Estimates, from a fitted model

Columns: ML-estimated band gap [eV]; ML-estimated Debye characteristic temperature [K]
Co<sub>3</sub>Te<sub>2</sub>MoO<sub>10</sub> = 2.81 336
ZnSb4 = 0.41 204
Sb<sub>1.98</sub>Ge<sub>0.02</sub>Te<sub>2</sub>Se = 0.35 177
Li<sub>1.14</sub>Zn<sub>0.5</sub>Ge<sub>0.86</sub>Ga<sub>0.5</sub>N<sub>3</sub> = 3.15 587
Lu0.35Dy0.65VO4 = 3.63 410
SnTe<sub>2</sub>S<sub>6</sub> = 1.60 198
Na0.97K0.03NiCl3 = 3.29 229
Ag<sub>2.5</sub>Cu<sub>0.5</sub>PS<sub>4</sub> [Pmn2<sub>1</sub>, orthorhombic] = 2.35 213
Na<sub>6</sub>Hf<sub>2</sub>CrFe<sub>2</sub>O<sub>13</sub> = 1.85 436
CsPb<sub>2</sub>Cl<sub>1.05</sub>Br<sub>3.95</sub> = 3.82 115
CsPbBr<sub>0.23</sub>Cl<sub>2.77</sub> = 2.90 145
Li0.5Zn0.2Ge1.5Ga0.8N3 = 3.43 608
K<sub>2</sub>LaPWO<sub>8</sub> = 3.96 315
B2Mo0.85W0.15Sr6O12 = 3.35 365
CeRbSe4 = 1.56 182
V<sub>2</sub>FeAsO<sub>3</sub> = 0.35 412